{"formula": "NbC(001) covered by Pt3Sn(111)", "xc": "ML-r²SCAN+rVV10", "remark": "this method failed a lab check", "work of separation [J/m²]": 2.41}